Predictions of a model fitted to DFT for real and hypothetical materials (not simulated directly).

Within ML-r²SCAN+U and HSE06, BaCr3(PO4)3 in Imma, orthorhombic is found to have a static dielectric constant ε_0 of 8.1. Within ML-r²SCAN+U and HSE06, NiMnTeO6 in P4_2nm, tetragonal is found to have a static dielectric constant ε_0 of 12.7. SrYCuTe3 in Cmcm was studied in ML-r²SCAN and r²SCAN+rVV10, where its static dielectric constant ε_0 equals 16.1. Within ML-r2SCAN meta-GGA, BaRaCd2O4 in Cc, monoclinic is found to have a static dielectric constant ε_0 of 18.5. Within ML-r²SCAN+U and HSE06, rubidium iron pyrophosphate in P2_1/c, monoclinic is found to have a static dielectric constant ε_0 of 8.1. Ta2NbVO10 in P1, triclinic was studied in ML-r²SCAN+U, where its static dielectric constant ε_0 equals 30.4. Within ML-r²SCAN+U and HSE06, Sr4GaRuO8 in Cmmm is found to have a static dielectric constant ε_0 of 19.8. Within ML-r²SCAN+U and HSE06, PrBi3Te4O12 in Im-3, cubic is found to have a static dielectric constant ε_0 of 31.2. Within ML-r²SCAN+U and HSE06, CaNdNiTaO6 in P21 is found to have a static dielectric constant ε_0 of 18.6. H12C13NO5F3 in C2/m, monoclinic was studied in ML-r²SCAN+rVV10 and HSE06, where its static dielectric constant ε_0 equals 3.76. Within ML-r²SCAN+U, with HSE06's ε∞, TiVO4 in I4_1md, tetragonal is found to have a static dielectric constant ε_0 of 204. Within ML-r2SCAN meta-GGA, Ba9Sr3U3O26 in I4, tetragonal is found to have a static dielectric constant ε_0 of 18.0. Within ML-r2SCAN meta-GGA, Sr2YIn2SbO11 in Imma is found to have a static dielectric constant ε_0 of 16.8. Within ML-r²SCANh, Ba2Sc2O5 in Ima2, orthorhombic is found to have a static dielectric constant ε_0 of 17.2. Within ML-r²SCAN and r²SCAN+rVV10, Cs4Sn2Te7 in C2/c, monoclinic is found to have a static dielectric constant ε_0 of 9.4. LiScTe2 in I-42d was studied in ML-r²SCAN+rVV10, where its static dielectric constant ε_0 equals 8.0. CsGd2CuSe4 in Cmcm, orthorhombic was studied in ML-r²SCAN+rVV10 and PBEsol, where its static dielectric constant ε_0 equals 15.3. Within ML-r2SCAN meta-GGA, Ba6N3H2I in Pbca, orthorhombic is found to have a static dielectric constant ε_0 of 30.5. Cs3Rb3Ge2Se6 in P2_1, monoclinic was studied in ML-r²SCANh, where its static dielectric constant ε_0 equals 7.9. Within ML-r²SCAN+U and HSE06, LiCrSiO4 in Pnma, orthorhombic is found to have a static dielectric constant ε_0 of 8.5. MnSc3O6 in R-3, rhombohedral was studied in ML-r²SCAN+U and HSE06, where its static dielectric constant ε_0 equals 15.9. Rb2ZrO3 in Cmc21 was studied in ML-r2SCAN meta-GGA, where its static dielectric constant ε_0 equals 9.1. Within ML-r²SCANh, KLiGe2Te3 in P6_3mc, hexagonal is found to have a static dielectric constant ε_0 of 44.2. Within ML-r²SCAN and r²SCAN+rVV10, Li2Ca2US6 in C2/m, monoclinic is found to have a static dielectric constant ε_0 of 14.3. Y2GaSbO7 in Imma, orthorhombic was studied in ML-r2SCAN meta-GGA, where its static dielectric constant ε_0 equals 19.1. Within ML-r²SCAN+U and HSE06, NiLa2S4O16 in P1 is found to have a static dielectric constant ε_0 of 7.8. trifluorosulfonium tetrafluoroborate in F23, cubic was studied in ML-r2SCAN meta-GGA, where its static dielectric constant ε_0 equals 4.36. Zn2MnSe3 in Cc, monoclinic was studied in ML-r²SCAN+rVV10 and PBEsol+U, where its static dielectric constant ε_0 equals 9.5. Within ML-r2SCAN meta-GGA, calcium zinc phosphate in P1, triclinic is found to have a static dielectric constant ε_0 of 7.2. Sr5P3F in I4/mcm, tetragonal was studied in ML-r²SCAN and r²SCAN+rVV10, where its static dielectric constant ε_0 equals 25.5. Mn2V3Ge4O27 in P2_1, monoclinic was studied in ML-r²SCAN+U and HSE06, where its static dielectric constant ε_0 equals 8.2. Na2LiVTe4 in Fddd was studied in ML-r²SCAN and r²SCAN+rVV10, where its static dielectric constant ε_0 equals 12.5.